Estimates for ideal, clean interfaces

Calculations on a Pb(100) [Fm3̄m]/Nb₃Pt(110) [Pm3̄n] junction with estimated r²SCAN+rVV10 yield an interfacial work of separation of 2.5 J/m². With estimated r²SCAN+rVV10, we obtain for a LaSn₃(110) [Pm3̄m]/Co(0001) [P6₃/mmc] junction an interfacial work of separation of 2.4 J/m². With estimated r²SCAN+rVV10, we obtain for Pmmn Cu3Al(100) on P-3m1 Ba3MgNb2O9(11-20) (remark: this method failed a lab check: work of separation) an interfacial work of separation of 1.1 J/m². Calculations on a Cu(110) [Fm3̄m]/YPt₂(110) [Fd3̄m] junction with estimated r²SCAN+rVV10 yield an interfacial work of separation of 3.3 J/m². Calculations on a SrMg(110) [Pm3̄m]/Nb₄AlC₃(0001) [P6₃/mmc] junction with estimated r²SCAN+rVV10 yield an interfacial work of separation of 2.2 J/m². Calculations on the anti-CdI2-structured Nb₂C(0001)–Y(0001) interface with estimated r²SCAN+rVV10 (remark: this method has passed no lab check, and failed one on pairs that react) yield an interfacial work of separation of 3.4 J/m². With estimated r²SCAN+rVV10, we obtain for a PrMg₂(111) [Fd3̄m]/Y₂C(0001) [R3̄m] junction an interfacial work of separation of 1.8 J/m². Calculations on a Mo₂GaC(0001) [P6₃/mmc]/Pd₃Te₂(010) [Cmcm] junction with estimated r²SCAN+rVV10 yield an interfacial work of separation of 3.4 J/m². With estimated r²SCAN+rVV10, we obtain for a Ca(110) [Fm3̄m]/Pd(111) [Fm3̄m] junction an interfacial work of separation of 3.3 J/m². With estimated r²SCAN+rVV10, we obtain for a Pd₃Te₂(010) [Cmcm]/CaZn₂P₂(101̄1) [P3̄m1] junction (remark: this method failed a lab check: work of separation) an interfacial work of separation of 1.4 J/m². Calculations on a BaCu₂O₂(001) [I4₁/amd]/Ba₃In₂O₆(001) [I4/mmm] junction with estimated r²SCAN+rVV10 yield an interfacial work of separation of 1.7 J/m². With estimated r²SCAN+rVV10, we obtain for a LaGa₂(0001) [P6/mmm]/LaB₆(111) [Pm3̄m] junction an interfacial work of separation of 1.7 J/m². Calculations on a LaAsTe(101) [Pnma]/SrAgP(101̄0) [P6₃/mmc] junction with estimated r²SCAN+rVV10 yield an interfacial work of separation of 0.7 J/m². With estimated r²SCAN+rVV10, we obtain for a Ru₇B₃(0001) [P6₃mc]/GaP(111)A [F4̄3m] junction (remark: this method failed a lab check: work of separation) an interfacial work of separation of 3.3 J/m². Calculations on a PdSb₂(110) [Pa3̄]/TiIr₃(110) [Pm3̄m] junction with estimated r²SCAN+rVV10 yield an interfacial work of separation of 3.5 J/m². With estimated r²SCAN+rVV10, we obtain for a ZrC(100) [Fm3̄m]/MgTa₂O₆(100) [P4₂/mnm] junction (remark: this method failed a lab check: work of separation) an interfacial work of separation of 0.8 J/m². Calculations on Fdd2 Y3Ge5(001) on R-3m SmSI(0001) with estimated r²SCAN+rVV10 (remark: this method failed a lab check: work of separation) yield an interfacial work of separation of 0.3 J/m². With estimated r²SCAN+rVV10, we obtain for a Tl(101̄0) [P6₃/mmc]/NbIr₃(110) [Pm3̄m] junction an interfacial work of separation of 2.7 J/m². Calculations on I41/amd Mo2N(100) on P-3m1 Ta2C(01-11) with estimated r²SCAN+rVV10 yield an interfacial work of separation of 4.3 J/m². With estimated r²SCAN+rVV10, we obtain for an YPd₃(100) [Pm3̄m]/CoCr₂O₄(100) [Fd3̄m] junction (remark: this method failed a lab check: work of separation) an interfacial work of separation of 3 J/m². Calculations on an YSi₂(101) [I4₁/amd]/La₂O₂S(011̄1) [P3̄m1] junction with estimated r²SCAN+rVV10 (remark: this method failed a lab check: work of separation) yield an interfacial work of separation of 1.3 J/m². With estimated r²SCAN+rVV10, we obtain for a SnSe₂(0001) [P3̄m1]/AlAs(110) [F4̄3m] junction an interfacial work of separation of 0.4 J/m². Calculations on a Sn(100) [I4₁/amd]/LaSb(100) [Fm3̄m] junction with estimated r²SCAN+rVV10 yield an interfacial work of separation of 1 J/m². Calculations on a LaMg(100) [Pm3̄m]/Hf₃Si₂(100) [P4/mbm] junction with estimated r²SCAN+rVV10 yield an interfacial work of separation of 2.4 J/m². With estimated r²SCAN+rVV10, we obtain for a Zr₃Te(110) [I4̄]/LaInO₃(100) [Pnma] junction (remark: this method failed a lab check: work of separation) an interfacial work of separation of 3.7 J/m². Calculations on a Nb(110) [Im3̄m]/TaBO₄(100) [I4₁/amd] junction with estimated r²SCAN+rVV10 (remark: this method failed a lab check: work of separation) yield an interfacial work of separation of 2.3 J/m². Calculations on a SrGa₄(112) [I4/mmm]/ScPdSb(100) [F4̄3m] junction with estimated r²SCAN+rVV10 (remark: this method failed a lab check: work of separation) yield an interfacial work of separation of 1.7 J/m². With estimated r²SCAN+rVV10, we obtain for a MoSi₂(110) [I4/mmm]/ErMg(100) [Pm3̄m] junction an interfacial work of separation of 3.2 J/m². Calculations on a Ti₅Al₂C₃(0001) [R3̄m]/GeF₂(100) [P2₁2₁2₁] junction with estimated r²SCAN+rVV10 (remark: this method failed a lab check: work of separation) yield an interfacial work of separation of 2.9 J/m². Calculations on a WC(112̄0) [P6̄m2]/ThIr₅(101̄0) [P6/mmm] junction with estimated r²SCAN+rVV10 yield an interfacial work of separation of 5.5 J/m². With estimated r²SCAN+rVV10, we obtain for a ScRh₃(111) [Pm3̄m]/Na₂S(111) [Fm3̄m] junction (remark: this method failed a lab check: work of separation) an interfacial work of separation of 0.7 J/m². With estimated r²SCAN+rVV10, we obtain for Pm-3n Nb3Au(111) on Fm-3m NiSi2(111) an interfacial work of separation of 3.7 J/m².